Within ML-r²SCAN, TaGe2 on InAlAs2(001) is found to have a γ<sub>int</sub> of 1.20 J/m2.

the CaAu<sub>5</sub>/AlGaAs<sub>2</sub>(001) interface was studied in ML-r²SCAN, where its γ<sub>int</sub> equals 0.19 J/m2.

Within ML-r²SCAN, TaAl3 on CdSe(000-1) is found to have a γ<sub>int</sub> of 0.80 J/m2.

Within ML-r²SCAN, the ScSe/AlGaN<sub>2</sub>(0001) interface is found to have a γ<sub>int</sub> of -0.31 J/m2.

Within ML-r²SCAN, YRh2 on BAs(001) is found to have a γ<sub>int</sub> of 0.34 J/m2.

Within ML-r²SCAN, the LaIr<sub>5</sub>/diamond(111) interface is found to have a γ<sub>int</sub> of 3.09 J/m2.

Within ML-r²SCAN, TaB2 on AlN(000-1) is found to have a γ<sub>int</sub> of 1.58 J/m2.

the NbSi<sub>2</sub>/AlN(10-10) interface was studied in ML-r²SCAN, where its γ<sub>int</sub> equals 2.61 J/m2.

Within ML-r²SCAN, the Pb/InGaAs<sub>2</sub>(001) interface is found to have a γ<sub>int</sub> of 0.51 J/m2.

HfCo on Si(111) was studied in ML-r²SCAN, where its γ<sub>int</sub> equals 0.44 J/m2.

Within ML-r²SCAN, the TiIr<sub>3</sub>/c-BN(110) interface is found to have a γ<sub>int</sub> of 3.64 J/m2.

the MoB/SiGe(110) interface was studied in ML-r²SCAN, where its γ<sub>int</sub> equals 1.54 J/m2.